Estimated by a model fitted to DFT

| formula | theory | remark | result |
|---|---|---|---|
| LaMg₃(111) [Fm3̄m]/Ca₄P₂O(001) [I4/mmm] stack | ML-r2SCAN+rVV10 | this method failed a lab check: work of separation | ideal work of separation (W_sep) 1.1 J/m^2 |
| Cmcm Pd3S(001) on P63/mmc Ti2AlC(0001) | ML-r2SCAN+rVV10 | - | ideal work of separation (W_sep) 4.4 J/m^2 |
| I4/mmm TiGa3(001) on Pnma BaCO3(101) | ML-r2SCAN+rVV10 | this method failed a lab check: work of separation | ideal work of separation (W_sep) 0.7 J/m^2 |
| zinc chloride (010) [Pna2₁]/hafnium oxide (100) [P4₂/nmc] stack | ML-r2SCAN+rVV10 | - | ideal work of separation (W_sep) 1.1 J/m^2 |
| radium(110) [Im3̄m]/CaPtO₃(110) [Cmcm] stack | ML-r2SCAN+rVV10 | this method failed a lab check: work of separation | ideal work of separation (W_sep) 3.7 J/m^2 |
| chromium aluminum carbide (0001) [P6₃/mmc]/MgBe₂N₂(0001) [P3̄m1] stack | ML-r2SCAN+rVV10 | this method failed a lab check: work of separation | ideal work of separation (W_sep) 3.9 J/m^2 |
| lanthanum(001)–lithium oxide (110) interface | ML-r2SCAN+rVV10 | this method failed a lab check: a work of adhesion's change between two substrates | separation work 0.9 J/m^2 |
| P63/mmc Mg(0001) on P21/m MoTe2(001) | ML-r2SCAN+rVV10 | - | ideal work of separation (W_sep) 0.6 J/m^2 |
| Zn₂PN₃(100) [Cmc2₁]/barium bromide (001) [Pnma] stack | ML-r2SCAN+rVV10 | - | ideal work of separation (W_sep) 0.5 J/m^2 |
| ThIr₅(101̄0) [P6/mmm]/iron carbide (010) [Pnma] stack | ML-r2SCAN+rVV10 | - | ideal work of separation (W_sep) 5.4 J/m^2 |
| CoPt(001) [P4/mmm]/Nb₂₁S₈(110) [I4/m] stack | ML-r2SCAN+rVV10 | - | ideal work of separation (W_sep) 4.5 J/m^2 |
| Ir₂Si(001) [Pnma]/titanium monoboride (101) [Pnma] stack | ML-r2SCAN+rVV10 | - | ideal work of separation (W_sep) 5.4 J/m^2 |